# A fitted model's guesses for materials that may not exist

| compound | symmetry | method | incompressibility [GPa] |
|---|---|---|---|
| CaAl2O4 | No. 5 | ML-r²SCAN | 85 |
| HfTi4Se8 | No. 166 | ML-r²SCAN | 59 |
| Sc6SnSe6 | No. 164 | ML-r²SCAN | 73 |
| ordered BaMg0.5Zn2.5 | No. 1 | ML-r²SCAN | 33.1 |
| Ca3SbO6 | No. 148 | ML-r²SCAN | 104 |
| YSc2In3Ge6 | No. 2 | ML-r2SCAN+rVV10 | 71 |
| CaZnFe3Ni3O | Fm-3m | ML-r²SCAN | 138 |
| Ba2CuSi2O8 | No. 100 | ML-r²SCAN | 75 |
| CaPtAs2 | No. 10 | ML-r²SCAN | 76 |
| Al2Si2O7 | No. 11 | ML-r2SCAN+rVV10 | 127 |
| Sc3Ag5Bi2Se10 | No. 2 | ML-r²SCAN | 56 |
| TlMoO4 | No. 15 | ML-r²SCAN | 45.4 |
| KGa3Mo10S26 | No. 2 | ML-r²SCAN | 29.7 |
| YUS3 | No. 63 | ML-r²SCAN | 80 |
| Rh2Ru3Al4 | C2/m | ML-r²SCAN | 222 |
| Mg5In3 | No. 69 | ML-r2SCAN+rVV10 | 46.2 |